A fitted model's guesses for possibly hypothetical materials (not calculations)

When BiTlP2Se6 (P21, #4) is calculated with ML-r2SCAN+rVV10, the F_vib including zero-point energy at 600 K is -203 meV/atom.

We ran ML-r2SCAN+U on Ni9RaO10 (P222, #16) and found that its F_vib including zero-point energy at 600 K is -57 meV/atom.

We ran ML-r2SCAN on MgBe2Ta2O8 (P21/c, #14) and found that its F_vib including zero-point energy at 600 K is -3 meV/atom.

When La3Si2O8F (C2/c) is calculated with ML-r2SCAN, the F_vib including zero-point energy at 600 K is -46 meV/atom.

We ran ML-r2SCAN+rVV10 on GaYNa2I6 (R3, #146) and found that its F_vib including zero-point energy at 600 K is -272 meV/atom.

We ran ML-r2SCAN on CoZr3N (Cmcm, #63) and found that its F_vib including zero-point energy at 600 K is -110 meV/atom.

When La2ThS5 (Pnma) is calculated with ML-r2SCAN, the F_vib including zero-point energy at 600 K is -151 meV/atom.

When Bi4Nb3As3O18 (P-6, #174) is calculated with ML-r2SCAN, the F_vib including zero-point energy at 600 K is -74 meV/atom.

When Zn5OS4 (I-4, #82) is calculated with ML-r2SCAN, the F_vib including zero-point energy at 600 K is -117 meV/atom.

We ran ML-r2SCAN on OsLaNaH6 (F-43m, #216) and found that its F_vib including zero-point energy at 600 K is 59 meV/atom.

When CdSb4S7 (Cmce, #64) is calculated with ML-r2SCAN+rVV10, the F_vib including zero-point energy at 600 K is -172 meV/atom.

We ran ML-r2SCAN+rVV10 on FeGa7O8F8 (P4/mmm, #123) and found that its F_vib including zero-point energy at 600 K is -43 meV/atom.

We ran ML-r2SCAN on Sr2NaIO6 (P21/c, #14) and found that its F_vib including zero-point energy at 600 K is -67 meV/atom.

We ran ML-r2SCAN on InMnSi (Pnma, #62) and found that its F_vib including zero-point energy at 600 K is -143 meV/atom.

We ran ML-r2SCAN on HgCu2Fr6GeSe2S8 (P-1, #2) and found that its F_vib including zero-point energy at 600 K is -227 meV/atom.

When As2Se3O12 (R-3, #148) is calculated with ML-r2SCAN+rVV10, the F_vib including zero-point energy at 600 K is -38 meV/atom.

We ran ML-r2SCAN+rVV10 on TaAg3Te2O2 (Cmm2, #35) and found that its F_vib including zero-point energy at 600 K is -186 meV/atom.

We ran ML-r2SCAN+U+rVV10 on MnI2 (P-3m1, #164) and found that its F_vib including zero-point energy at 600 K is -244 meV/atom.

When Ni8AlGe2 (Immm) is calculated with ML-r2SCAN, the F_vib including zero-point energy at 600 K is -118 meV/atom.

When Ti3La4O12 (P-1, #2) is calculated with ML-r2SCAN, the F_vib including zero-point energy at 600 K is -60 meV/atom.

When V2BiYO8 (I-4m2, #119) is calculated with ML-r2SCAN, the F_vib including zero-point energy at 600 K is -55 meV/atom.

When Ag3K3P2 (R-3m, #166) is calculated with ML-r2SCAN+rVV10, the F_vib including zero-point energy at 600 K is -200 meV/atom.

We ran ML-r2SCAN on Ag10Ti3Ta2 (Pmc21, #26) and found that its F_vib including zero-point energy at 600 K is -191 meV/atom.

We ran ML-r2SCAN on NiZrCu2 (Fm-3m, #225) and found that its F_vib including zero-point energy at 600 K is -169 meV/atom.

When Ga3CuNb2 (P63/mmc, #194) is calculated with ML-r2SCAN, the F_vib including zero-point energy at 600 K is -136 meV/atom.

We ran ML-r2SCAN+U on brownmillerite Mn2Sr2O5 (Ima2, #46) and found that its F_vib including zero-point energy at 600 K is -72 meV/atom.

When PdCa8Si2O14 (C2, #5) is calculated with ML-r2SCAN, the F_vib including zero-point energy at 600 K is -44 meV/atom.

We ran ML-r2SCAN+rVV10 on ZnAuF5 (C2/c) and found that its F_vib including zero-point energy at 600 K is -108 meV/atom.

When FeGaCuO4 (P4122, #91) is calculated with ML-r2SCAN, the F_vib including zero-point energy at 600 K is -40 meV/atom.

We ran ML-r2SCAN on ErNaSe2 (R-3m, #166) and found that its F_vib including zero-point energy at 600 K is -190 meV/atom.

We ran ML-r2SCAN on MgGe(RhO3)2 (R-3) and found that its F_vib including zero-point energy at 600 K is -11 meV/atom.

We ran ML-r2SCAN+rVV10 on Zn4Mg6Si10Sb5P15 (C2/m, #12) and found that its F_vib including zero-point energy at 600 K is -100 meV/atom.